# Neural-network predictions for known or invented materials (not simulated directly)

CaLiO6PbTa (R3, no. 146)
functional: ML-r2SCAN+rVV10
formation energy: -2.5 eV/atom